Ca2CuZnO2Se2 in No. 156, Cu diffusion via vacancies, path: the easiest | ML-r²SCAN on a learned potential's paths | activation barrier for hopping: 0.75 eV
SrTiW2O9 in I-4, Sr migration by the vacancy mechanism, charge: 2, path: the easiest | ML-r²SCAN on a learned potential's paths | activation barrier for hopping: 2.59 eV
Na2C2 in No. 194, Na diffusing interstitially, ion charge: 1, path: the easiest | ML-HSE06 on a learned potential's paths | activation barrier for hopping: 0.23 eV
Na7TlTe4O12 in No. 2, Na diffusion via vacancies, ion charge: 1, path: the easiest | ML-r²SCAN on a learned potential's paths | activation barrier for hopping: 0.57 eV